ScNi₁₂B₆ in R3̄m / ML-DFT-PBEsol / room-temperature resistivity 25.5 uOhm cm
Pnma strontium carbonate (101)/Cmc2₁ strontium bismuth tantalate (110) stack / ML-r2SCAN+rVV10 (remark: this method failed a lab check) / ideal work of separation 0.92 J/m²